Estimated by a model fitted to DFT

ML-HSE06 gives lanthanum substituting for aluminum paired with a missing aluminum atom in zinc-blende AlAs (remark: shallow levels aren't counted) a -2/-3 level below the conduction band minimum of 0.65 eV.